ML-r2SCAN gives Te-Ge-Se-Sn glass (33 at.% Ge, 21 at.% Se and 11 at.% Sn, balance Te) (remark: a learned potential made the glass) an ε(0) of 30.2. ML-HSE06 predicts that the Al2 Mn1 Ni1 O6 (010) surface [No. 7] (from the bulk band edges) has an ionization potential of 7.93 eV. ML-r2SCAN+rVV10 gives the sodium molybdate (001) surface [No. 62] an ionization potential of 6.74 eV. ML-r2SCAN+rVV10 predicts that Cs2RbOBr [Cmcm] has a CBM effective mass of 0.40 m₀. ML-r2SCAN with hybrid band edges predicts that an a-LaNbS₄/GaN stack (remark: a learned potential made the glass; this method failed a lab check) has an electron injection barrier of 0.77 eV. ML-r2SCAN gives antiperovskite Ho₃InN a bulk elastic modulus of 98 GPa. ML-HSE06 gives cobalt at the gallium position in Ga6 O14 Sr5 [No. 14] (remark: further charges may be stable) an ε(0/-) − E_v of 2.86 eV. an ML model of a dielectric-dependent hybrid+SOC predicts that the SrTiO₃/AgNbO₃ interface on YScO₃(001) (remark: this method failed a lab check) has a conduction band lineup (AgNbO₃ measured from SrTiO₃) of -0.64 eV. ML-r2SCAN gives Cu13 Ni2 [No. 217] a plasma energy ħω_p of 5.44 eV. ML-r2SCAN+rVV10 predicts that amorphous Lu64Ta36 oxide (remark: a learned potential made the glass) has a Young modulus of 115 GPa. ML-HSE06+SOC predicts that the In₀.₂₅Al₀.₁₂₅Ga₀.₆₂₅As/In₀.₆₈₇₅Al₀.₃₁₂₅P interface on GaAs(001) (remark: this method failed a lab check) has a valence band lineup (In₀.₂₅Al₀.₁₂₅Ga₀.₆₂₅As measured from In₀.₆₈₇₅Al₀.₃₁₂₅P) of 0.59 eV. an ML model of the study of adsorption in HSE06+D4 (starting from r2SCAN's structures) gives the Bi2 S6 V3 (101̄0) surface [No. 193] a H* adsorption energy ΔE_ads (hybrid DFT, HSE06+D4) of -0.33 eV. ML-r2SCAN gives Ag1 Pb2 Se4 Zn1 [No. 10] a plasma energy ħω_p of 3.12 eV. ML-r2SCAN gives Ca30Ga2Po2S31 [P4mm] a shear modulus μ of 38.0 GPa. ML-HSE06 predicts that the B1 La1 S3 (001) surface [No. 2] (from the bulk band edges) has an ionization potential of 6.60 eV. ML-r2SCAN+U gives Ca2GaCr3O8 [R-3m] (remark: without LO-TO splitting) a highest optical phonon frequency at Γ of 669 cm⁻¹. ML-r2SCAN predicts that Ca4 Pt1 Sc2 Si9 Y2 [No. 121] has a shear modulus μ of 52 GPa. ML-r2SCAN+rVV10 gives zinc-blende aluminum antimonide a lattice contribution to the thermal conductivity at room temperature (directional average, single isotope per element, r2SCAN + BTE) of 61 W/m·K. ML-r2SCAN+rVV10 predicts that a bilayer of Nb₂SiTe₄ (remark: this method failed a lab check) has a work of adhesion of 0.327 J/m2. ML-HSE06 predicts that a missing strontium atom in P2 S6 Sr2 [No. 14] (remark: further charges may be stable) has an ε(0/-) − E_v of 0.88 eV. ML-r2SCAN+rVV10 with HSE06 band edges predicts that the Al (111)/ML PdSe₂ junction (remark: this method failed a lab check) has an electron barrier height of 0.93 eV. ML-r2SCAN gives amorphous SiO₂/HfO₂ with a mixed-oxide dipole layer (50% Nb, 50% W, 10.9×10¹⁴ cations/cm²) (remark: a learned potential made the glass; this method failed a lab check; the HfO2 is largely crystalline) a threshold voltage shift of -0.215 V. ML-r2SCAN gives ordered InSb₀.₅P₀.₅ [No. 122] a CBM effective mass of 0.050 m₀. ML-HSE06 gives the Ba1 Cs2 O7 V2 (011̄2) surface [No. 166] (from the bulk band edges) an ionization potential of 6.69 eV.